Surrogate-model predictions

compound & theory & remark & work of separation [J/m^2] \\
\hline
I4/mmm In(001)/P6_3/mmc WS2(0001) & ML-estimated r²SCAN+rVV10 & this method failed a lab check: work of separation & 0.37 \\
P2_1/c LaTaO4(100)/R-3m SrCN2(01-12) & ML-estimated r²SCAN+rVV10 & - & 1.37 \\
P2_1/c TlAsS2(001)/P-43m Cu3TaTe4(100) & ML-estimated r²SCAN+rVV10 & - & 0.65 \\
Pm-3m BaNbO3(100)/Pnma SrNbO3(010) & ML-estimated r²SCAN+rVV10 & - & 2.9 \\
F-43m CdTe(110)/Pm-3m Ca3PN(110) & ML-estimated r²SCAN+rVV10 & - & 1.05 \\
Fd-3m ZnGa2O4(110)/Fm-3m CaS(100) & ML-estimated r²SCAN+rVV10 & - & 1.02 \\
Pm-3m TmTl(111)/R-3m PtCoO2(0001) & ML-estimated r²SCAN+rVV10 & - & 4.86 \\
P6_3/mmc Nb4AlC3(0001)/P-3m1 TiTe2(0001) & ML-estimated r²SCAN+rVV10 & - & 1.86 \\
Ti(0001) deposited on PtCoO2(01−12) & ML-estimated r²SCAN+rVV10 & this method has passed no lab check, and failed one on pairs that react & 5.17 \\
P4/mbm RbAlF4(100)/I4_1/a CaZnF4(101) & ML-estimated r²SCAN+rVV10 & - & 0.86 \\
Fd-3m YPt2(111)/Cmcm ScGe(001) & ML-estimated r²SCAN+rVV10 & - & 2.95 \\
Pm-3m SrTiO3(110)/I-4 ZnIn2Se4(100) & ML-estimated r²SCAN+rVV10 & - & 0.27 \\
P4/mcc TaTe4(100)/Pnma IrGe(001) & ML-estimated r²SCAN+rVV10 & - & 0.85 \\
Fd-3m YPt2(110) on F-43m ScAuSn(110) & ML-estimated r²SCAN+rVV10 & this method failed a lab check: work of separation & 2.47 \\
I4/mcm Nb5Si3(100) on Pna21 CdP2(010) & ML-estimated r²SCAN+rVV10 & this method failed a lab check: work of separation & 2.24 \\
Pm-3m CoAl(110)/I4/m Zr5Te4(110) & ML-estimated r²SCAN+rVV10 & - & 1.65 \\